Estimates, from a fitted model

# ML-estimated formation enthalpy [eV/at.]; ML-estimated volume per atom [Å³/atom]
ScMn3OF7 -3.22 12.63
EuI3Re6O33 -1.35 16.45
Mo0.59W0.41S2 -0.95 17.77
YbAl4 -0.29 20.1
dichromium carbide -0.16 9.58
NdMgAsH4O6 -1.99 10.74
ScSb3 [P63/mmc] -0.52 25.4
YbInO3 -2.86 13.30
Li2Y 0.01 25.7
Mg2Zn -0.09 19.33
GdB13 -0.27 8.17
La2Te2O7 -2.47 15.83
potassium hexahydridoaluminate -0.32 15.42
H3InN2 -0.12 10.84
AgPrF4 [P-6] -3.25 14.59
Ru4Ir -0.01 13.65
RbB9O14 -2.68 10.98
AgCuFeO3 -1.01 11.67
CrCo2O5 -1.53 11.56
Bi3PbBr11 -0.75 34.5
CoHF -1.22 8.63
HfAl0.7Zn2.3 -0.36 16.43
CaCo2 -0.04 16.07
Al2W2O9 [P2_1/c] -2.65 11.37